Estimates, from a fitted model

Columns: ML-estimated volume per atom [Å³]; ML-estimated linear thermal expansion coefficient [10⁻⁶ K⁻¹]
CsB2H8N2BrO4 is 11.90 27.2
YRh4Sn6 is 19.83 11.4
Zn0.52Co0.48O is 10.43 11.7
Ag3Sn5P6 is 22.0 13.2
La2Co2I is 25.7 15.2
Ag4SH is 16.28 22.5
monoclinic K2Ba3Cl2F6 [P2_1/c] is 22.0 28.3
Na2SnAs2 is 26.3 24.8
Sm2CdBi2 is 29.9 13.4
ZrSnCl6 is 27.4 22.0
SrMn4 is 19.29 20.1
Te4Co3 is 20.0 13.6
NaBTeO5 is 11.56 13.9
Mg2Co3H29N7Cl7O7 is 10.41 22.6
KEuP4Pt4 is 18.79 13.1
C9H11AsS2 is 11.54 30.6
Ce2Ni2Cd is 21.2 13.9
monoclinic Sb2Cl3 [C2/m] is 29.7 30.7
KDyP2HBO9 is 12.07 15.8
K2Ca3SiC2O10 is 13.56 15.4
Na6InTe4Cl is 29.9 28.6
CuAs7PSe7Cl is 26.7 17.7
LiB6Br2OF6 is 16.17 27.5
orthorhombic AlHgC4N4 [Pbcm] is 20.4 11.0
MnTl2As1.3Sb0.7S5 is 24.8 16.1
K2MnH14Ge10O2F2 is 15.26 21.3
K2InCd is 38.9 37.6
Na2Al2S5 is 22.5 18.9
AsBrF8 is 15.51 33.6
RbSnH2Si2O5F is 14.70 15.8
IrSbY is 21.0 10.8
Tl2W3I4O20 is 15.54 19.3